About these data: all values are estimated by a machine-learned model of the named method and are neither calculated nor measured. Some random noise has been added.

The ML-HSE data give the binding energy E$_b$ (neutral defects, positive = bound) for Bi on Ge's site next to interstitial Pd in zinc-blende SiGe (F-43m, an ordered alloy) as 0.1 eV.
With exchange and correlation described by ML-HSE, the interstitial-to-cluster binding energy for interstitial Sc trapped by a vacant site bordered by four Ge in substitutional positions in diamond cubic Si (Fd-3m) (remark: all defects neutral) is 3.01 eV.
The value we adopt for the ML-HSE binding energy (positive if they attract) (between neutral defects) of a complex of Cl at a substitutional site and Zn at a substitutional site (ClGe–ZnGe) in diamond-cubic Ge (Fd3̄m) is 1.9 eV.
For the complex formed by substitutional Na and substitutional Hf in Ge, the pairing energy (neutral pair from neutral constituents, positive = bound) at the ML-HSE level of theory is 2.4 eV.
We consider In on Si's site next to Na on Si's site in diamond cubic Si (Fd-3m), for which the ML-HSE complex binding energy (isolated defects minus complex) for neutral pair from neutral constituents is 1.62 eV.
Going by ML-HSE, the binding energy (positive if they attract) (between neutral defects) for Nb on Ge's site next to Sr on Ge's site in diamond-cubic Ge (Fd-3m) should be 2.7 eV.
In the case of the C_i–Cr_i pair in diamond-cubic Ge (No. 227), the binding energy Eb (neutral defects, positive means attraction) from ML-HSE is 2.2 eV.
When P on Si's site next to interstitial Mn in diamond cubic Si (Fd-3m) is treated with ML-HSE, the binding energy (positive if they attract) (between neutral defects) is about 0.3 eV.
The binding energy (positive if they attract) (between neutral defects) obtained with ML-HSE for interstitial Na next to interstitial vanadium in diamond cubic Si (Fd-3m) is 1.52 eV.
Q: What is the ML-HSE binding energy (positive if they attract) (between neutral defects) for the complex formed by a Mn substitutional on Ge and N in an interstitial position in zinc-blende GeSi (ordered alloy structure)? A: about 2.37 eV.
Using ML-HSE, we find that the pairing energy for neutral pair from neutral constituents (isolated defects minus complex) for Na on Ge's site next to S on Ge's site in diamond-cubic Ge (Fd-3m) is 3.18 eV.
